Estimated by a model fitted to DFT

fluorite CeO2, Al_Ce-Si_Ce complex | ML-estimated HSE06 (remark: shallow levels aren't counted) | +2/+1 charge-state transition energy above the VBM: 0.72 eV